# Output of a DFT surrogate for real and hypothetical materials

TaPd<sub>4</sub>Au<sub>3</sub> (space group I4/mmm, No. 139)
functional: ML-r2SCAN
bulk resistivity times mean free path along the axis where the product is largest: 27.3 ×10⁻¹⁶ Ω m²

Ag<sub>5</sub>Ni<sub>2</sub>Te<sub>4</sub> (space group C2/m, No. 12)
functional: ML-r2SCAN+rVV10
bulk resistivity times mean free path along the axis where the product is largest: 73 ×10⁻¹⁶ Ω m²

Si62SbMo2Pt (space group P63/mmc)
functional: ML-r2SCAN
bulk resistivity times mean free path along the axis where the product is largest: 189 ×10⁻¹⁶ Ω m²

Zn<sub>3</sub>CuAgSn<sub>2</sub>Pd<sub>2</sub> (space group R-3, No. 148)
functional: ML-r2SCAN
bulk resistivity times mean free path along the axis where the product is largest: 15.6 ×10⁻¹⁶ Ω m²

FePt<sub>7</sub>Ru<sub>4</sub> (space group C2/m, No. 12)
functional: ML-r2SCAN
bulk resistivity times mean free path along the axis where the product is largest: 15.9 ×10⁻¹⁶ Ω m²

Y<sub>4</sub>La<sub>3</sub>S (space group Cmmm, No. 65)
functional: ML-r2SCAN
bulk resistivity times mean free path along the axis where the product is largest: 46.1 ×10⁻¹⁶ Ω m²

La<sub>3</sub>Pt<sub>8</sub>Zn (space group R3m, No. 160)
functional: ML-r2SCAN
bulk resistivity times mean free path along the axis where the product is largest: 23.5 ×10⁻¹⁶ Ω m²

TiIr<sub>6</sub>Sn<sub>5</sub> (space group Immm, No. 71)
functional: ML-r2SCAN
bulk resistivity times mean free path along the axis where the product is largest: 37.0 ×10⁻¹⁶ Ω m²

ZnPt6Sb (space group P4/mmm)
functional: ML-r2SCAN
bulk resistivity times mean free path along the axis where the product is largest: 21.6 ×10⁻¹⁶ Ω m²

Ca<sub>3</sub>ZrCo<sub>8</sub> (space group R3m, No. 160)
functional: ML-r2SCAN
bulk resistivity times mean free path along the axis where the product is largest: 18.2 ×10⁻¹⁶ Ω m²

Nb3Mn8Ir (space group P3m1)
functional: ML-r2SCAN
bulk resistivity times mean free path along the axis where the product is largest: 57 ×10⁻¹⁶ Ω m²

YCu<sub>2</sub>Zn<sub>4</sub> (space group I4/mmm, No. 139)
functional: ML-r2SCAN
bulk resistivity times mean free path along the axis where the product is largest: 15.3 ×10⁻¹⁶ Ω m²

Nb4AgSiC2 (space group P-6m2)
functional: ML-r2SCAN
bulk resistivity times mean free path along the axis where the product is largest: 30.0 ×10⁻¹⁶ Ω m²

ScTaGeC (space group P-3m1, No. 164)
functional: ML-r2SCAN
bulk resistivity times mean free path along the axis where the product is largest: 31.1 ×10⁻¹⁶ Ω m²

Sn<sub>4</sub>SbPSe<sub>2</sub> (space group P2<sub>1</sub>/m, No. 11)
functional: ML-r2SCAN+rVV10
bulk resistivity times mean free path along the axis where the product is largest: 20.6 ×10⁻¹⁶ Ω m²

BaIn2MgGe (space group P4/mmm)
functional: ML-r2SCAN
bulk resistivity times mean free path along the axis where the product is largest: 30.2 ×10⁻¹⁶ Ω m²

Y<sub>3</sub>Ni<sub>2</sub>RhSn<sub>3</sub> (space group P4/mmm, No. 123)
functional: ML-r2SCAN
bulk resistivity times mean free path along the axis where the product is largest: 39.0 ×10⁻¹⁶ Ω m²

Ba<sub>8</sub>Ga<sub>3</sub>Fe<sub>2</sub>Sn<sub>2</sub>Rh<sub>12</sub> (space group Imm2, No. 44)
functional: ML-r2SCAN
bulk resistivity times mean free path along the axis where the product is largest: 91 ×10⁻¹⁶ Ω m²

Ca<sub>3</sub>Au<sub>4</sub>Ge<sub>2</sub> (space group C2/m, No. 12)
functional: ML-r2SCAN
bulk resistivity times mean free path along the axis where the product is largest: 36.8 ×10⁻¹⁶ Ω m²

Y<sub>3</sub>Th<sub>8</sub>Ge<sub>21</sub>Rh<sub>8</sub> (space group C2/m, No. 12)
functional: ML-r2SCAN
bulk resistivity times mean free path along the axis where the product is largest: 74 ×10⁻¹⁶ Ω m²

La<sub>5</sub>Ni<sub>2</sub>Au (space group I4/mcm, No. 140)
functional: ML-r2SCAN
bulk resistivity times mean free path along the axis where the product is largest: 27.6 ×10⁻¹⁶ Ω m²

RuCu2Si (space group P63/mmc)
functional: ML-r2SCAN
bulk resistivity times mean free path along the axis where the product is largest: 17.2 ×10⁻¹⁶ Ω m²

Ca<sub>3</sub>Mg<sub>2</sub>Ni (space group Cmcm, No. 63)
functional: ML-r2SCAN
bulk resistivity times mean free path along the axis where the product is largest: 25.5 ×10⁻¹⁶ Ω m²

Ca<sub>2</sub>HfZrAs<sub>4</sub> (space group P2/m, No. 10)
functional: ML-r2SCAN
bulk resistivity times mean free path along the axis where the product is largest: 92 ×10⁻¹⁶ Ω m²